trigonal Hf3HgNd3SbO14 in P3121
functional: ML-r2SCAN
remark: without LO-TO splitting
maximum zone-center phonon frequency (no LO-TO splitting): 757 cm-1

orthorhombic ZrSeSi in Pnma
functional: ML-r2SCAN
remark: without LO-TO splitting
maximum zone-center phonon frequency (no LO-TO splitting): 369 cm-1

monoclinic MgSr2O2Cl2 in C2/m
functional: ML-HSEsol
remark: without LO-TO splitting
maximum zone-center phonon frequency (no LO-TO splitting): 650 cm-1

cubic ThMn2O6 in F-43m
functional: ML-r2SCAN
remark: without LO-TO splitting
maximum zone-center phonon frequency (no LO-TO splitting): 731 cm-1